Surrogate-model predictions

ML-predicted r2SCAN+rVV10 predicts that face-centered cubic Ag (110) on cubic SrHg (111) has a work of separation of 1.6 J/m^2.

ML-predicted r2SCAN+rVV10 predicts that CuPd (110) in contact with Co-terminated FeSi-type CoSi (111) (remark: this method has passed no lab check, and failed one on pairs that react) has a work of separation of 3.4 J/m^2.

ML-predicted r2SCAN+rVV10 predicts that L12 ThRh3 (100) on cubic BaMoO3 (100) has a work of separation of 3.3 J/m^2.

ML-predicted r2SCAN+rVV10 predicts that tetragonal Mo5Ge3 (110) on hexagonal Ru (0001) has a work of separation of 4.5 J/m^2.

ML-predicted r2SCAN+rVV10 predicts that tetragonal Ti5Si4 (101) on FeB-type TiB (001) has a work of separation of 4.2 J/m^2.

ML-predicted r2SCAN+rVV10 gives cubic Laves phase YPt2 (100) on cubic TmMg (100) a work of separation of 3.7 J/m^2.

ML-predicted r2SCAN+rVV10 gives bcc Cr (100) on hexagonal BN (0001) (remark: this method failed a lab check: work of separation) a work of separation of 0.4 J/m^2.

ML-predicted r2SCAN+rVV10 predicts that rhombohedral MgPdF6 (0001) on orthorhombic RuGa2 (010) has a work of separation of 3.7 J/m^2.

ML-predicted r2SCAN+rVV10 gives face-centered cubic Pd (100) on orthorhombic CaZrO3 (100) (remark: this method failed a lab check: work of separation) a work of separation of 1.6 J/m^2.

ML-predicted r2SCAN+rVV10 predicts that Fm-3m NiSi2(111) on Cmcm Hf3AlN(021) has a work of separation of 3.3 J/m^2.

ML-predicted r2SCAN+rVV10 predicts that defect chalcopyrite ZnAl2Te4 (100) on triclinic Nb2Se9 (010) has a work of separation of 0.3 J/m^2.

ML-predicted r2SCAN+rVV10 gives I4/mmm Hf3Te2(001) on Pnma SrNbO3(010) a work of separation of 0.9 J/m^2.